Rough figures, taken from calculations and perturbed at random.

The segregation energy from bulk Ge that approximate hybrid DFT (HSE06) assigns to Cl as an interstitial at the interface of Ge on Si(111) (1.95×10¹⁴ per cm²) (remark: another sort of site lies lower) is 0.0 eV.
Approximate DFT (r2SCAN) predicts the ΔE_seg (Si0.75Ge0.25 bulk → interface) for Li as an interstitial at the interface of Si0.75Ge0.25 on Si(110) (1.19×10¹⁴ per cm²) (remark: the alloy is an ordered stand-in) to be about -0.04 eV.
Within the approximate DFT (r2SCAN) approximation, the ΔE_seg (InP bulk → interface) for interfacial Bi occupying As or P lattice sites in the In0.5Ga0.5As/InP(001) heterostructure (at a coverage of 0.72 × 10¹⁴ atoms cm⁻²) takes the value about 0.0 eV.
For the ΔE_seg (GaN bulk → interface) for C in place of N at the interface of AlN on GaN(0001) (2.85×10¹⁴ per cm²), the approximate DFT (r2SCAN) value is about 0.0 eV.
Approximate hybrid DFT (HSE06) ΔE_seg (GaAs bulk → interface) for interfacial Al occupying Ga or In lattice sites in the In0.5Ga0.5P/GaAs(001) heterostructure (at a coverage of 1.56 × 10¹⁴ atoms cm⁻²): about -0.10 eV.
According to approximate hybrid DFT (HSE06), the ΔE_seg (In0.25Ga0.75As bulk → interface) for H as an interstitial at the interface of In0.25Ga0.75As on GaAs(001) (1.56×10¹⁴ per cm²) equals about 0.0 eV.
With the approximate DFT (r2SCAN) functional, the ΔE_seg (AlN bulk → interface) for interfacial In occupying Al or Ga lattice sites in the AlN/GaN(0001) heterostructure (at a coverage of 0.71 × 10¹⁴ atoms cm⁻²) works out to 0.0 eV.
Approximate DFT (r2SCAN) | Zn substituting for Ge or Si at the Ge/Si(111) heterointerface (at a coverage of 1.95 × 10¹⁴ atoms cm⁻²) | segregation energy from bulk Si | about -0.9 eV
Based on approximate DFT (r2SCAN), the segregation energy from bulk Si for Be_Ge or Be_Si at the Si0.5Ge0.5/Si(110) interface (at a coverage of 1.19 × 10¹⁴ atoms cm⁻²) (remark: the alloy is an ordered stand-in) is estimated at -0.53 eV.
The short answer is that the approximate hybrid DFT (HSE06) segregation energy from bulk Si for Cl_i at the Ge/Si(110) heterointerface (at a coverage of 1.59 × 10¹⁴ atoms cm⁻²) (remark: another sort of site lies lower) is -0.03 eV.
